Surrogate-model predictions

crystal & functional & remark & work of separation [J/m²] \\
\hline
film of cubic GeTe (110) on cubic ScNiBi (110) & estimated r2SCAN+rVV10 & - & 1.7 \\
Ir (001) deposited on ilmenite-structured MgTiO$_3$ (10−14) & estimated r2SCAN+rVV10 & this method failed a lab check: a work of adhesion's change between two substrates & 1.3 \\
Fm-3m Ca(100) on P63/mmc WS2(0001) & estimated r2SCAN+rVV10 & this method failed a lab check: work of separation & 1.2 \\
film of tetragonal SnO$_2$ (110) on cubic Mg$_2$Sn (110) & estimated r2SCAN+rVV10 & - & 2.1 \\
film of hexagonal Tb (10-10) on tetragonal LaOCl (001) & estimated r2SCAN+rVV10 & this method failed a lab check: work of separation & 0.5 \\
film of tetragonal Rb$_2$HgO$_2$ (110) on scheelite-type CaWO$_4$ (001) & estimated r2SCAN+rVV10 & - & 0.5 \\
film of orthorhombic SnS (100) on rhombohedral YOF (0001) & estimated r2SCAN+rVV10 & - & 0.3 \\
P21/m V2O5(001) on R-3m RbLaS2(0001) & estimated r2SCAN+rVV10 & - & 0.5 \\